Compound  Space group  Method  Shear modulus [GPa]
Gd2PuO6  Immm, orthorhombic  ML-DFT-r2SCAN  74
Pd6Cu5S  Immm, orthorhombic  ML-DFT-r2SCAN  41.9
Zr3AuO  Cmcm, orthorhombic  ML-DFT-PBEsol  65
CsGe7As15  R3m, rhombohedral  ML-r2SCAN+rVV10  25.2